Estimates for ideal, clean interfaces

ML-predicted r2SCAN+rVV10 run on orthorhombic FeP2(001) grown on monoclinic SnNb2O6(001) finished: work per unit area to separate the interface into two free surfaces = 1.38 J m⁻²
ML-predicted r2SCAN+rVV10 run on orthorhombic PbZrO3(100) grown on tetragonal SnF4(001) finished: work per unit area to separate the interface into two free surfaces = 0.56 J m⁻²
ML-predicted r2SCAN+rVV10 run on Ir(111)/N-terminated MoN(11−20) (δ-MoN type) (remark: this method has passed no lab check, and failed one on pairs that react) finished: reversible work per unit area to separate the interface into two free surfaces = 2.62 J m⁻²
ML-predicted r2SCAN+rVV10 run on Pd(111)/NaF(110) (rock salt type) (remark: this method failed a lab check: a work of adhesion's change between two substrates) finished: reversible work per unit area to separate the interface into two free surfaces = 0.63 J m⁻²
ML-predicted r2SCAN+rVV10 run on Fm-3m Ag(110) on P63/mcm Hf5Al3N(10-11) finished: work per unit area to separate the interface into two free surfaces = 2.72 J m⁻²
ML-predicted r2SCAN+rVV10 run on rhombohedral LaCuO2(01-12) grown on tetragonal Ba2PbO4(112) finished: work per unit area to separate the interface into two free surfaces = 1.3 J m⁻²
ML-predicted r2SCAN+rVV10 run on cubic Li2AgSb(110) grown on cubic AlAs(110) finished: work per unit area to separate the interface into two free surfaces = 0.75 J m⁻²
ML-predicted r2SCAN+rVV10 run on orthorhombic LaInO3(001) grown on orthorhombic SrHfO3(001) finished: work per unit area to separate the interface into two free surfaces = 3.09 J m⁻²
ML-predicted r2SCAN+rVV10 run on cubic HoTl(110) grown on hexagonal CdSe(10-10) (remark: this method failed a lab check: work of separation) finished: work per unit area to separate the interface into two free surfaces = 1.21 J m⁻²
ML-predicted r2SCAN+rVV10 run on cubic ZrMo2(110) grown on cubic ScB12(100) finished: work per unit area to separate the interface into two free surfaces = 5.11 J m⁻²
ML-predicted r2SCAN+rVV10 run on hexagonal Ru(0001) grown on cubic Li2Se(110) (remark: this method failed a lab check: work of separation) finished: work per unit area to separate the interface into two free surfaces = 1.36 J m⁻²
ML-predicted r2SCAN+rVV10 run on rhombohedral Ni3S2(01-12) grown on cubic Ta(110) finished: work per unit area to separate the interface into two free surfaces = 4.05 J m⁻²